Machine-learning estimates, not calculations

formula	functional	remark	separation work [J/m2]
PdTe(10-11)/RuSb2(110) stack	ML-predicted r2SCAN+rVV10	this method failed a lab check: work of separation	1.15
Mo5Si3(100)/Sr2Si(100) stack	ML-predicted r2SCAN+rVV10	this method failed a lab check: work of separation	2.08